## GdCu3O3 [R-3c], Cl_{O}
ML-DFT-HSE06 results
remark: further charges may be stable
acceptor ionization energy (0/-1): 2.22 eV

## In(101) on Al-ended Ti2AlN(0001) (211 MAX structure)
ML-r2SCAN+rVV10 results
remark: this method failed a lab check
separation work: 1.53 J m⁻²

## film of silver(111) on beryllium oxide (10−10)
ML-r2SCAN+rVV10 with HSE06 band edges results
electron Schottky barrier: 5.25 eV

## SrYAuSe3 [C2/m]
ML-r2SCAN+rVV10 results
predicted E_gap: 0.36 eV

## Nb4Ni3Sb2F36 [C2]
ML-DFT-HSE06 results
predicted E_gap: 5.29 eV

## Sb3Os on amorphous HfO2
ML-DFT-r2SCAN results
remark: a learned potential made the glass; this method failed a lab check
eWF: 4.73 eV

## Gd3AgGeS7 [P6_3]
ML-DFT-r2SCAN results
K0: 67 GPa

## P-31m Ta2N(10-10) on R3m GeTe(11-20)
ML-r2SCAN+rVV10 with HSE06 band edges results
remark: this method failed a lab check
electron Schottky barrier: 0.56 eV